These calculated values have been blurred a little, so none is exact

formula, system, functional, result
monoclinic HfO2, scandium at the hafnium position paired with an oxygen vacancy, approximate DFT-HSE06, complex binding energy (positive means attraction) for Sc_Hf^{-1} + V_O^{-1} → (Sc_Hf–V_O)^{-2} -0.99 eV
Si-I, aluminum on a lattice site paired with indium on a lattice site, approximate DFT-HSE06, complex binding energy (positive means attraction) for Al_Si^{-1} + In_Si^{-1} → (Al_Si–In_Si)^{-2} -0.56 eV